| formula | space group | system | method | remark | result |
|---|---|---|---|---|---|
| Pd3Ga electrode on alumina, with 4.5 O/nm² at the interface | - | - | ML-r2SCAN | a learned potential made the glass | unrelaxed work of separation 2.33 J/m² |
| AgTa on amorphous Al2O3 | - | - | ML-r2SCAN | a learned potential made the glass | unrelaxed work of separation 0.81 J/m² |
| amorphous Ga20Ti80 | - | - | ML-r2SCAN | a learned potential made the glass | density 5.00 g/cm³ |
| AlCoO3 | R-3 | molybdenum substitutional on cobalt | ML-r2SCAN with HSE06 band edges | further charges may be stable | transition level above valence band (+1/0) 3.19 eV |